Crystal	Symmetry	System	Method	Remark	Transition level above valence band (+1/0) [eV]
Ac3BSe6	Cmc21	interstitial Se	ML-HSE06	further charges may be stable	0.5
C₇H₄N₄S	P2₁/c, No. 14	nitrogen vacancy (VN)	ML-r²SCAN with HSE06 band edges	further charges may be stable	0.6
Zn₂OS	I4̄2d, No. 122	sulfur self-interstitial (Sᵢ)	ML-r²SCAN with HSE06 band edges	further charges may be stable	0.9
CsTaF6	R-3	F vacancy	ML-DD-RSH-CAM	further charges may be stable	8.9
orthorhombic inverse perovskite Sr₃SiO	-	oxygen vacancy (VO)	ML-r²SCAN+rVV10 with HSE06 band edges	further charges may be stable	0.4
Zn2TiO4	P4322	F on O's site	ML-r²SCAN with HSE06 band edges	further charges may be stable	3.6
RbHfAsS	R3m, No. 160	yttrium dopant on an arsenic site (YAs)	ML-r²SCAN with HSE06 band edges	further charges may be stable	1.0
BeCdSn₂As₄	I4̄, No. 82	aluminum dopant on a beryllium site (AlBe)	ML-r²SCAN+rVV10 with HSE06 band edges	further charges may be stable	0.8
Cs3Sc7Cd3Hg3S18	P1	interstitial Cd	ML-HSE06	further charges may be stable	2.0
SrCuScSe₂S	Cmcm, No. 63	fluorine dopant on a sulfur site (FS)	ML-HSE06	further charges may be stable	1.6
Na₄NpSe₅	I4/m, No. 87	interstitial hydrogen (Hᵢ)	ML-HSE06	further charges may be stable	1.0
BiFe₃(BO₃)₄	R32, No. 155	boron antisite on the iron site (BFe)	ML-DD-RSH-CAM	further charges may be stable	1.6